According to ML-r2SCAN+rVV10, Ba2YS3 [C2/m] has a theoretical density of 4.55 g/cm³.

At the ML-r2SCAN+rVV10 level, C24H32FeF8O4 [P2_1] shows a theoretical density of 1.59 g/cm³.